Approximate values: calculated results with some random noise added.

At the approximate DFT-r2SCAN level, the migration energy for two-dimensional diffusion in the (0 0 1) plane for In migration by the interstitial mechanism in LaAlO3 (R-3c, rhombohedral, charge +1) (remark: r2SCAN's barrier changed by -0.31 eV from the smaller supercell to the larger, so it may not be converged in the cell's size) is about 0.88 eV.
The entry for In$_{0.25}$Ga$_{0.75}$As on (001) GaAs with N substitution for As at the interface (1.56×10¹⁴ per cm²) records the approximate DFT-HSE06 change in the band discontinuities ΔE$_v$ and ΔE$_c$ (In$_{0.25}$Ga$_{0.75}$As minus GaAs) as about 0.03 eV.
The approximate r²SCAN (Ansatz, relaxing) data give the energy of segregation per defect for a Σ3(111) twin boundary in Cu with B occupying interstitial position 1 as about 0.1 eV.
With exchange and correlation described by approximate DFT-r2SCAN, the (-/2-) thermodynamic transition level above the valence band edge for a Ge–Zn defect pair (Ge$_\text{Si}$–Zn$_\text{Si}$) in Si is 0.6 eV.
Within the approximate r²SCAN+rVV10 with HSE06 band edges approximation, the conduction band lineup (GeTe measured from SnSe) for SnSe(010) (Cmcm) covered by cubic GeTe(100) takes the value about 0.88 eV.
With the approximate DFT-r2SCAN functional, the (2+/+) thermodynamic transition level above the valence band edge for a La–Y defect pair (La$_\text{Hf}$–Y$_\text{Zr}$) in ZrHfO$_4$ (No. 7, an ordered alloy) (remark: the host may rearrange around La_Hf–Y_Zr(+2); the host may rearrange around La_Hf–Y_Zr(+1)) works out to about 0.06 eV.
At the approximate r²SCAN+rVV10 with HSE06 band edges level, the conduction band lineup (ZrSe$_2$ measured from HfS$_2$) for 1L-ZrSe$_2$/1L-HfS$_2$ is about 0.2 eV.
Our approximate r²SCAN+rVV10 with HSE06 band edges estimate of the conduction band lineup (GaGeTe measured from PbI$_2$) for 1L-GaGeTe/1L-PbI$_2$ is 1.09 eV.
The approximate DFT-HSE06 functional places the change in the band offsets of GaP relative to Si for Sn substituting for Si at the interface between GaP and the Si(001) substrate (1.69×10¹⁴ per cm²) at 0.03 eV.
